Estimates from a network trained on simulations for possibly hypothetical materials:

At the ML-r2SCAN+rVV10 with HSE06 band edges level, orthorhombic LiC(101) grown on orthorhombic Na2PtO2(001) shows an Ev(LiC) - Ev(Na2PtO2) of -2.21 eV.